{"formula": "Zn2NiUO6", "sg": "C2/c", "xc": "ML-r2SCAN+U and HSE06", "low-frequency dielectric constant": 11.8}
{"formula": "Y2O", "sg": "P4/nmm", "case": "(001)-oriented surface", "xc": "ML-DFT (r2SCAN)", "workfunction [eV]": 2.91}
{"formula": "H2O3", "sg": "Fdd2", "xc": "ML-DFT (r2SCAN)", "ε_elec from r2SCAN": 2.21}
{"formula": "LiSbF6", "sg": "R-3", "case": "tellurium dopant on a fluorine site", "xc": "ML-DD-RSH-CAM", "remark": "further charges may be stable", "donor level (0/+) above Ev [eV]": 6.61}
{"formula": "Sr0.5Pb0.5Sn0.75Ti0.25O3–KTaO3 heterointerface on La0.5Bi0.5In0.5Lu0.5O3(001)", "xc": "an ML model of a dielectric-dependent hybrid with spin–orbit coupling", "remark": "this method failed a lab check", "Ec(KTaO3) - Ec(Sr0.5Pb0.5Sn0.75Ti0.25O3) [eV]": -0.84}
{"formula": "CsICl2(01-12) (R-3m)/CuAlO2(01-12) (R-3m)", "xc": "ML-r2SCAN+rVV10 with HSE06 band edges", "Ev(CsICl2) - Ev(CuAlO2) [eV]": -1.04}
{"formula": "amorphous Al10Ge5S85", "xc": "an ML model of a learned potential", "density [g/cm3]": 2.05}
{"formula": "Fm-3m Au(111) on P-3m1 SrMg2Sb2(0001), fit 2", "xc": "ML-r2SCAN+rVV10 with HSE06 band edges", "remark": "this method failed a lab check", "electron Schottky barrier [eV]": 0.79}
{"formula": "GaN(11−20)–Pd(001) interface", "xc": "ML-r2SCAN+rVV10", "remark": "this method failed a lab check", "interface separation energy [J m-2]": 2.29}
{"formula": "SrMg2Ni2", "sg": "I4/mmm", "xc": "ML-DFT (r2SCAN)", "heat of formation [eV atom⁻¹]": 0.00}
{"formula": "Pt with S in solid solution (400 K)", "xc": "ML-DFT (r2SCAN)", "GB segregation free energy [eV]": -1.29}
{"formula": "amorphous Ti–La–Ge–Ta–O (17.86 at.% Ti, 10.86 at.% La, 5.6 at.% Ge, 0.7 at.% Ta and 64.97 at.% O)", "xc": "ML-DFT (r2SCAN)", "remark": "a learned potential made the glass", "predicted Eg including tail states [eV]": 3.34}
{"formula": "LaAg2Al10", "sg": "P4/nmm", "xc": "ML-DFT (r2SCAN)", "bulk modulus B [GPa]": 85}
{"formula": "amorphous SiO2/HfO2 interface modified by an oxide layer of 75 at.% Mg and 25 at.% Li on a cation basis", "xc": "ML-DFT (r2SCAN)", "remark": "a learned potential made the glass; this method failed a lab check; the HfO2 is largely crystalline", "Vth shift [V]": -0.532}
{"formula": "NiTi2O5", "sg": "Pnma", "xc": "ML-r2SCANh", "low-frequency dielectric constant": 21.1}
{"formula": "KNdO2", "sg": "R-3m", "xc": "ML-DFT (r2SCAN)", "bulk modulus B [GPa]": 78}
{"formula": "amorphous Mo89Hf11 oxide", "xc": "ML-r2SCAN+rVV10", "remark": "a learned potential made the glass", "density [g/cm3]": 4.92}
{"formula": "glassy W0.58In0.25Sn0.13Si0.04O2.45", "xc": "ML-r2SCAN+rVV10", "remark": "a learned potential made the glass", "elastic modulus [GPa]": 51.9}
{"formula": "amorphous In63Sn24S13 oxide", "xc": "ML-r2SCAN with HSE06's shift", "remark": "a learned potential made the glass; this method failed a lab check", "predicted optical gap E_opt from Tauc extrapolation [eV]": 2.51}
{"formula": "CaNi2Sb4", "sg": "I4/mmm", "xc": "ML-DFT (r2SCAN)", "remark": "without LO-TO splitting", "top zone-centre optical mode [cm^-1]": 234}
{"formula": "HgC6As", "sg": "P3", "xc": "ML-PBEsol with spin–orbit coupling", "ρ(300 K) [μΩ·cm]": 10.9}
{"formula": "Zr3C", "sg": "Immm", "xc": "ML-DFT (r2SCAN)", "mean linear CTE at 300 K [10⁻⁶/K]": 5.9}
{"formula": "Y5NiZn6", "sg": "P31m", "xc": "ML-DFT (r2SCAN)", "plasma energy [eV]": 2.87}
{"formula": "AlGaN2(10-10)/Ti2Pd interface", "xc": "ML-r2SCAN with HSE06 band edges", "remark": "this method failed a lab check", "electron Schottky barrier [eV]": 1.34}